- P2Se6TbTl (space group #4): ML-HSE06 electronic permittivity 6.97
- Hf3Se5Te (space group #157): ML-r2SCAN electronic permittivity by r2SCAN 9.8
- CHKO2 (space group #19): ML-r²SCAN and r²SCAN+rVV10 electronic permittivity 2.26
- Na7P5Se6Te3 (space group #164): ML-r²SCAN and r²SCAN+rVV10 electronic permittivity 5.81
- Li6O30Se7Sn5Ti12 (space group #1): ML-r2SCAN electronic permittivity by r2SCAN 5.75
- La3MgInS7 (space group P63): ML-HSE06 electronic permittivity 6.02
- AlGaLi2Ni2O6 (space group #160): ML-r2SCAN electronic permittivity by r2SCAN 3.92
- Cu6GeSe16Si3Sr2Zn4 (space group #111): ML-r2SCAN electronic permittivity by r2SCAN 8.0